These calculated values have been blurred a little, so none is exact

{"compound": "4H-SiC", "system": "Al_{Si}-Mg_{Si} pair", "method": "approximate DFT-HSE06", "complex binding energy (Al_{Si}⁻ + Mg_{Si}⁺ -> (Al_{Si}–Mg_{Si})⁰, positive = bound) [eV]": 0.3}
{"compound": "monoclinic HfO2", "space_group": "P21/c", "system": "N_{O}-Sr_{Hf} pair", "method": "approximate DFT-HSE06", "remark": "N_O–Sr_Hf(0) has rearranged away from the named sites; the host may rearrange around N_O–Sr_Hf(0)", "complex binding energy (N_{O}²⁺ + Sr_{Hf}²⁻ -> (N_{O}–Sr_{Hf})⁰, positive = bound) [eV]": 1.53}
{"compound": "Si", "system": "Au_{Si}-C_{i} pair", "method": "approximate DFT-HSE06", "remark": "Au_Si–C_i(+1) can rearrange into a lower defect; Au_Si–C_i can rearrange into a lower defect", "complex binding energy (p-type limit, E_F = E_v, positive = bound) [eV]": 0.9}